Machine-learning estimates, not calculations

Within estimated HSE06, F at a site normally held by O directly beside Lu occupying one Hf site in HfO2 (Pca21) is found to have a binding energy with the Fermi level at mid-gap of 0.42 eV.
The 1NN complex of an empty Si lattice site with Si on the C sublattice in 4H-SiC was studied in estimated HSE06, where its energy released by the reaction Si_C(0) + v_Si(-1) → Si_C–v_Si(-1) equals 2.44 eV.
The As_O-As_Si complex in α-quartz SiO2 (P3221) was studied in estimated HSE06 (remark: shallow levels aren't counted), where its depth of the +3/+2 level below the CBM equals 7.36 eV.